Surrogate-model predictions

Calculations on the AgGaSe2(101)/CuGaO2(01-12) interface with estimated r²SCAN+rVV10 yield an ideal work of separation of 0.9 J/m^2.
With estimated r²SCAN+rVV10, we obtain for the YAg(110)/CuAl(11-2) interface an ideal work of separation of 2.7 J/m^2.
Calculations on Pmn21 WTe2(001) on Cmcm YGe3(001) with estimated r²SCAN+rVV10 yield an ideal work of separation of 0.5 J/m^2.
Calculations on the Pd3Te2(010)/CuAu3(110) interface with estimated r²SCAN+rVV10 yield an ideal work of separation of 2.2 J/m^2.